Machine-learning estimates, not calculations

silicon, nearest-neighbor pair of a scandium atom occupying a silicon site and carbon on the silicon site
functional: surrogate HSE06
binding energy (attraction positive) for C_Si(0) + Sc_Si(0) → C_Si–Sc_Si(0): 0.91 eV

anatase TiO2, Be_Ti-Y_Ti complex
functional: ML-estimated HSE06
binding energy of the -1 complex: 0.93 eV

InGaZnO4 in P2/m, complex of a Ge_Zn substitution and lanthanum on the gallium site, an ordered alloy
functional: surrogate HSE06
binding energy (attraction positive) for Ge_Zn(+2) + La_Ga(0) → Ge_Zn–La_Ga(+2): 0.12 eV

wurtzite GaN, single As atom replacing N next to one O atom in an interstitial position
functional: ML-estimated HSE06
binding energy of the complex formed via As_N(+1) + O_i(+1) → As_N–O_i(+2): 1.07 eV

4H-SiC, complex of a Fe atom occupying a Si site and substitutional Sc on the C sublattice
functional: ML-predicted HSE06
defect-pair binding energy for Fe_Si(0) + Sc_C(+2) → Fe_Si–Sc_C(+2): 1.75 eV

θ-Al2O3, lutetium atom occupying an aluminum site paired with a vacant aluminum site
functional: surrogate HSE06
binding energy (attraction positive) for Lu_Al(0) + v_Al(-2) → Lu_Al–v_Al(-2): 0.39 eV

HfZrO4 in Pc, Be at a site normally held by Hf in the first coordination shell of an empty Hf lattice site, an ordered alloy
functional: estimated HSE06
binding energy in the neutral charge state: 1.78 eV

monoclinic HfO2, nearest-neighbor pair of a Ta_Hf substitution and scandium on the hafnium site
functional: ML-HSE06
complex binding energy, Sc_Hf(-1) + Ta_Hf(0) → Sc_Hf–Ta_Hf(-1): 0.06 eV

bixbyite In2O3, complex of Mg at an In site and S at an O site
functional: estimated HSE06
binding energy (positive if they attract) (Mg_In(-1) + S_O(+6) → Mg_In–S_O(+5)): 3.4 eV

rock-salt MgO, extra, interstitial C atom next to interstitial H
functional: ML-HSE06
binding energy (positive if they attract) (C_i(-2) + H_i(-1) → C_i–H_i(-3)): 0.07 eV

β-Ga2O3 in C2/m, C_Ga-O_i complex
functional: ML-predicted HSE06
complex binding energy for total charge +2: 0.86 eV

zinc-blende SiGe in F-43m, first-neighbour pair formed by Sb at a site normally held by Si and the Li_i defect, an ordered alloy
functional: ML-HSE06
neutral binding energy: 0.11 eV